Estimates, from a fitted model

Each compound, then its ML-estimated mean atomic volume [Å³]
K6Ca4ZrSi3O15 15.4
Eu3As2O8 13.9
Ba3In2Ag 37
VC4IO4 18.8
C2S2NCl 20
KPW2O8 14.4
Hf9S26 20
NaCuPt4 16.4
KH4BrO2 14.2
LiH7C2S2O4 10.9
Eu8C4I9Bi7 33
PrGaS2O 18.6
ErCo2Rh2O7 10.6
Rb3SbO3 24
Rb7TaSb4 42
ErSiC2 12.6
Cu10Se4Br3 18.9
Hg6P4PbBr6 (P213) 27
Cs2ZnSn3Te8 39
RbSr4AuTe4O4 25
KBaH2C3O7 12.5
AgIn2O3Br 16.8
CsAlTe2 40
ZnAlF5 11.3